Machine-learning estimates, not calculations

Compound	Functional	Remark	Work of separation [J/m²]
Ag(100) (Fm3̄m) covered by Ti₅Si₃(101̄0) (P6₃/mcm)	ML-r2SCAN+rVV10	-	2.85
Bi₂Al₄O₉(001) (Pbam) covered by SrPd₂(100) (Fd3̄m)	ML-r2SCAN+rVV10	this method failed a lab check: work of separation	2.38
Cu(001) deposited on MgAl₂O₄(001)	ML-r2SCAN+rVV10	this method failed a lab check: a work of adhesion's change between two substrates	0.78
P-3m1 Ti2O(0001) on P-3m1 Ba5Nb4O15(0001)	ML-r2SCAN+rVV10	this method failed a lab check: work of separation	2.28
CoAl(110) deposited on Ta-terminated tungsten carbide-structured TaN(0001)	ML-r2SCAN+rVV10	this method has passed no lab check, and failed one on pairs that react	5.15
P21212 Pd7Se4(100) on Pm-3m TmMg(100)	ML-r2SCAN+rVV10	-	4.01
Fm-3m TbTe(100) on P63/mmc Ti(10-11)	ML-r2SCAN+rVV10	-	2.02
CsF(110) (Fm3̄m) covered by PtSi(101) (Pnma)	ML-r2SCAN+rVV10	this method failed a lab check: work of separation	0.75